Surrogate-model predictions for materials that may not exist:

We ran ML-HSE06+D3 on GeMo17S36 [Amm2, no. 38] and found that its density is 5.0 g/cm³.
We ran ML-r²SCAN+rVV10 on Nb2GeTePbSe4O6 [C2/c, no. 15] and found that its density is 6.0 g/cm³.